Predictions of a model fitted to DFT for known or invented materials (not first-principles results)

In0.1875Al0.8125As/In0.3125Ga0.6875As0.5625P0.4375 on GaSb(001); ML-HSE06+SOC (remark: this method failed a lab check); valence-band offset (first layer minus the second layer): -0.32 eV
CaAg2Ge2 (space group I4/mmm), Ge–Ag exchange defect, charge: 0; ML-r²SCAN; antisite pair formation energy (nearby sites): 0.75 eV
InAlAs2(110)/Nb4N5 interface; ML-r²SCAN; interface energy E_int: 1.52 J/m^2
amorphous As17Ge24Se59; ML-r²SCAN (remark: a learned potential made the glass); εs: 9.8
AlSiON glass (27.2 at.% Al, 14 at.% Si, 38.8 at.% O and 20 at.% N); ML-HSE06 (remark: a learned potential made the glass); estimated band gap (tail states included): 4.23 eV
1L-ZrS3 on a Pd(110) electrode; ML-r2SCAN+rVV10; unrelaxed work of separation W_sep: 2.25 J/m^2
Co2FeGa(100) on SiO2(110) (I-42d); ML-r2SCAN+rVV10 (remark: this method failed a lab check); work of separation per unit area: 1.95 J/m^2
HgZn2Se3(4-1-32) surface (space group R3); ML-r²SCAN; valence band maximum below the vacuum level: 5.83 eV
Ni3ZnB2 (space group C2/m), (001) surface; ML-r²SCAN; ΔE_ads(CO) at the r²SCAN level: -0.75 eV
Ir5PdAl6(010) surface (space group Cmmm); ML-r²SCAN; work function Φ: 5.00 eV
1L-SnO on a Cu3Au(111) electrode; ML-r2SCAN+rVV10; unrelaxed work of separation W_sep: 1.19 J/m^2
YMnBi2 (space group P63/mmc); ML-r²SCAN; formation energy from the elements: -0.49 eV/atom